Task: estimate the ML-HSE06 with spin–orbit coupling result for the Ga0.3125Al0.6875Sb–Ga0.0625In0.9375As heterointerface, (001) orientation, at the in-plane lattice constant of GaSb (remark: this method failed a lab check).
Answer: hole barrier from the first layer into the second 0.30 eV

Q: What does an ML model of a learned potential give for amorphous silicon yttrium aluminum oxynitride (Y/(Si+Y+Al) = 0.28, Al/(Si+Y+Al) = 0.04, N/(N+O) = 0.36)?
A: The density is 3.48 g/cm³.

Task: estimate the ML-r²SCAN result for amorphous Zn0.55In0.17Ga0.17Sn0.11O1.28 (remark: a learned potential made the glass).
Answer: static dielectric constant 13.8

Q: What does ML-r2SCAN with HSE06's shift give for amorphous In0.03Ge0.36Te0.26Se0.35 (remark: a learned potential made the glass; this method failed a lab check)?
A: The predicted Tauc gap is 0.80 eV.

Task: estimate the ML-r2SCAN+U+rVV10 result for Br2ClFe2I in Pnma, No. 62.
Answer: predicted band gap 2.49 eV

Task: estimate the ML-r²SCAN result for the point defect Vac(O)^{0} in CaZn2Si2O7·H2O in Aea2, No. 41 (O-rich).
Answer: defect formation energy 4.07 eV

Task: estimate the ML-r2SCAN+rVV10 result for Ga3SbSe3 in Cm, No. 8 (at 300 K).
Answer: isotopically pure lattice thermal conductivity 6.2 W/(m K)

Task: estimate the ML-r²SCAN result for the (001) surface of Sn2Ge12Pt11 in P21/m.
Answer: work function 4.65 eV

Q: What does ML-r²SCAN give for the point defect Vac(N)^{0} in ordered Sc0.125Al0.875N in P3m1, No. 156 (N-rich)?
A: The defect formation energy is 5.24 eV.

Q: What does an ML model of a dielectric-dependent hybrid with spin–orbit coupling give for the KSb0.5Ta0.5O3–BiLuO3 heterointerface, (001) orientation, at the in-plane lattice constant of Sr0.5Pb0.5SnO3 (remark: this method failed a lab check)?
A: The electron barrier from the first layer into the second is 0.26 eV.

Q: What does ML-r²SCAN give for BaS3Si in Pnma, No. 62?
A: The mean electron mass is 1.04 electron masses.

Task: estimate the ML-r2SCAN+rVV10 result for Pa-3 RuTe2(111) on Fm-3m Tb(100), fit 2 (remark: this method failed a lab check).
Answer: work of separation 3.29 J/m²